Note: every value here is a machine-learned estimate of the named method's result; none was calculated or measured. Some random noise has been added.

If you need the segregation energy per atom (most stable interface position minus a position inside the semiconductor) for P at a site normally held by Si at the junction of Y5Ge3 and Si(111) (remark: an idealized interface), ML-r2SCAN gives -1.5 eV.
The segregation energy obtained with ML-r2SCAN for one W atom in an interstitial position at the interface of Ge(111) with an overlayer of TiC (remark: an idealized interface) is about -3.8 eV.
The interfacial work of separation (both surfaces relaxed, impurity retained by the one that binds it more strongly) that ML-r2SCAN assigns to Au(111) in contact with TiN(110) (rock salt structure) across an interface containing F at a coverage of 0.80 ML (remark: not checked against measurements) is 0.0 J/m².
The segregation energy per dopant atom obtained with ML-r2SCAN for the TiNi2Ga/Si(111) heterointerface hosting a single Bi atom replacing Si (remark: an idealized interface) is 0.04 eV.
Going by ML-HSE06, the neutral complex binding energy for the nearest-neighbour pair of the Mo_In substitutional defect and N at a site normally held by O in In2O3 (Ia-3) should be 1.9 eV.
